Machine-learning estimates, not calculations

Compound	Symmetry	System	Method	Remark	Result
monoclinic HfO2	P21/c	Sn on Hf's site next to interstitial C	ML-predicted DFT-HSE06	shallow levels aren't counted	trap level E_t − E_v (0/2−) 3.58 eV
wurtzite GaN	P63mc	B on Ga's site next to Ta on Ga's site	estimated DFT-HSE06	shallow levels aren't counted	trap level E_t − E_v (2+/1+) 2.51 eV
low quartz (O2Si)	-	Nb_Si-P_O complex	estimated DFT-HSE06	shallow levels aren't counted	trap level E_t − E_v (1−/2−) 7.08 eV
4H-CSi	-	Ga_Si-Mn_i complex	ML-DFT-HSE06	shallow levels aren't counted	trap level E_t − E_v (1+/0) 1.67 eV
baddeleyite (O2Zr)	-	P_O-V_Zr complex	surrogate DFT-HSE06	shallow levels aren't counted	trap level E_t − E_v (5+/3+) 1.54 eV
alpha-Al2O3	R-3c	S_O-Co_i complex	ML-estimated DFT-HSE06	shallow levels aren't counted	trap level E_t − E_v (0/1−) 7.02 eV
monoclinic Ga2O3	-	V_O-Li_i complex	ML-estimated DFT-HSE06	shallow levels aren't counted	trap level E_t − E_v (3+/1+) 2.39 eV
ordered Hf0.5Zr0.5O2	Pc	Li_i-Na_i complex, alloy in an ordered configuration	ML-predicted DFT-HSE06	shallow levels aren't counted	trap level E_t − E_v (2+/0) 4.98 eV
InGaZnO4	P2/m	Be on Ga's site next to Sn on In's site, an ordered alloy	ML-estimated DFT-HSE06	shallow levels aren't counted	trap level E_t − E_v (1+/0) 0.45 eV
Si-I	-	Pd_Si-Se_Si complex	estimated DFT-HSE06	shallow levels aren't counted	trap level E_t − E_v (1+/0) 0.71 eV
sphalerite-type CdTe	-	Br_Te-W_Cd complex	ML-estimated DFT-HSE06	shallow levels aren't counted	trap level E_t − E_v (3+/2+) 0.24 eV
wurtzite AlN	P63mc	K_Al-Na_i complex	surrogate DFT-HSE06	shallow levels aren't counted	trap level E_t − E_v (1+/0) 1.18 eV